{"formula": "Bi3SbTe2", "sg": "C2/c", "case": "(20-1) surface plane", "xc": "ML-BEEF-vdW, on RPBE's structures", "adsorption energy ΔE_ads of HCOO calculated with the BEEF-vdW functional [eV]": -0.62}
{"formula": "Be(0001) bonded to TiC(110)", "xc": "ML-r²SCAN+rVV10", "remark": "this method failed a lab check", "reversible work per unit area to separate the interface into two free surfaces [J/m^2]": 4.07}
{"formula": "tetragonal ZnSnAs2(110)/rhombohedral Al2O3(01-12) interface", "xc": "ML-r²SCAN+rVV10 with HSE06 band edges", "valence band step from Al2O3 to ZnSnAs2 [eV]": 3.71}
{"formula": "PdBi2/1L-h-BN", "xc": "ML-r²SCAN+rVV10 with HSE06 band edges", "remark": "this method failed a lab check", "n-type barrier height [eV]": 2.48}
{"formula": "SmCu3Zn2", "sg": "C2/m", "case": "(201) surface plane", "xc": "ML-r²SCAN", "workfunction [eV]": 3.59}
{"formula": "Ti4N3", "sg": "Cmcm", "xc": "ML-HSE06", "estimated Eg [eV]": 0.00}
{"formula": "Ta3Be gate on HfO2, with 7 interfacial O atoms per nm²", "xc": "ML-r²SCAN", "remark": "a learned potential made the glass; this method failed a lab check", "gate electrode EWF [eV]": 3.90}
{"formula": "Rb2CaCdCl6", "sg": "P41", "xc": "ML-r²SCAN+rVV10", "effective mass of holes [m₀]": 3.02}
{"formula": "Li16UP4N13Cl3", "sg": "I-4", "xc": "ML-r²SCAN", "effective mass of holes [m₀]": 7.8}
{"formula": "Nb2ClB2", "sg": "P4/mbm", "case": "(211) surface plane", "xc": "ML-r²SCAN", "surface energy σ [J/m^2]": 1.13}
{"formula": "TaCr2 on AlAs(001)", "xc": "ML-r²SCAN with HSE06 band edges", "remark": "this method failed a lab check", "n-type barrier height [eV]": 0.88}
{"formula": "CaTi2B", "sg": "Cmcm", "xc": "ML-r²SCAN", "estimated Eg [eV]": 0.00}